{"formula": "O-terminated diamond(111) contacted by TaSn2", "xc": "ML-r²SCAN with HSE06 band edges", "remark": "this method failed a lab check", "hole Schottky barrier [eV]": 1.68}
{"formula": "ErAs on β-Ga2O3(100)", "xc": "ML-r²SCAN with HSE06 band edges", "remark": "this method failed a lab check; 4f levels left out", "hole Schottky barrier [eV]": 3.96}